Output of a DFT surrogate for known or invented materials (not first-principles results)

With ML-r2SCAN+rVV10 with HSE06 band edges, we obtain for Fm-3m Al(100) on P42/mnm MgF2(110) (remark: this method failed a lab check) a Schottky barrier to the conduction band of 2.31 eV.